Rough figures, taken from calculations and perturbed at random

Compound	Space group	Case	Method	Remark	Result
monoclinic HfO2	P21/c	Sc on Hf's site next to interstitial Cu	approximate HSE06	-	(0/2−) CTL above the VBM 4.89 eV
hafnium zirconate (HfZrO4)	Pc	nearest-neighbor Y_Zr–W_Hf pair, long-range-ordered alloy	approximate HSE06	-	(0/−) CTL above the VBM 3.63 eV
hexagonal gallium mononitride	-	nearest-neighbor F_i–V_Ga pair	approximate HSE06	v_Ga–F_i(-4) may not be converged; v_Ga–F_i can rearrange into a lower defect	(2−/4−) CTL above the VBM 2.98 eV
2H-aluminium nitride	-	V_Al defect	approximate HSE06	v_Al can rearrange into a lower defect	(+/0) CTL above the VBM 1.34 eV
diamond cubic elemental silicon	Fd-3m	nearest-neighbor C_i–Sn_Si pair	approximate HSE06	-	(+/0) CTL above the VBM 0.51 eV
α-Al2O3	R-3c	vacancy of Al next to a vacancy of O	approximate HSE06	the host may rearrange around v_Al–v_O(+2)	(2+/+) CTL above the VBM 0.76 eV
2H-MoS2	P63/mmc	Cl on S's site next to interstitial H	approximate HSE06	-	(2+/0) CTL above the VBM 0.33 eV
monoclinic ZrO2	P21/c	Al on Zr's site next to C on O's site	approximate HSE06	-	(+/3−) CTL above the VBM 3.66 eV
hafnon (hafnium(IV) silicate)	-	nearest-neighbor H_i–Y_Hf pair	approximate HSE06	-	(+/0) CTL above the VBM 0.68 eV
4H-carborundum	-	nearest-neighbor N_C–C_Si pair	approximate HSE06	-	(+/0) CTL above the VBM 1.43 eV